Estimates, from a fitted model

Columns: ML-estimated θ_D [kelvin]; ML-estimated volume per atom [Å³]; ML-estimated enthalpy of formation [eV/atom]
As12DyRu4 (No. 204) | 353 17.95 -0.47
V0.36Pt0.64 | 352 14.36 -0.38
B2LaNNi2 | 460 11.73 -0.73
Fe0.53Sr0.47Pd3P | 243 15.81 -0.61
ErGe6Pt6 | 234 16.72 -0.60
Dy2CoGe2 | 326 19.64 -0.8
CCo6Re6 | 415 12.01 -0.05
Ba0.1Ca0.9Cu3Ru4O12 | 505 10.26 -1.3
Ba3Ti | 109 49.1 0.11
Sm0.95La0.05VO4 | 402 14.11 -3.2
BH5K2 | 307 14.45 -0.35
NiRe | 419 12.73 -0.04
F2Pt | 224 13.64 -1.2
AgKPtTe3 | 145 29.3 -0.47
Sm0.8Y0.2NiSn2 | 266 21.7 -0.66
Ag3Ga3Mn2Se8 | 200 24.6 -0.59
K3Si | 170 44.3 -0.04
AuCeF2 | 225 17.00 -3.0
Fe2.92Ge0.0612Sn0.9588Te2 | 198 20.1 -0.14
Al2CaH4O10Pt2 | 496 9.34 -1.9
Au3Si2Y | 236 18.11 -0.49
RhGe0.94Si0.06 | 340 14.81 -0.58
AlMoSi | 591 14.27 -0.44
Na8Ta2O9 | 405 13.35 -2.4
CuIr2Te3.7S0.3 | 161 22.7 -0.28
Ir4Nb3Te16 | 182 25.7 -0.37
As3CdPd10 (No. 164) | 249 15.38 -0.41
IrLiS3 | 309 16.79 -0.73
Au2GaMn | 166 16.09 -0.25
B6CoSc2 | 960 9.09 -0.8
BaSeSi3 | 317 24.1 -0.75
AgCaN | 332 16.67 -0.49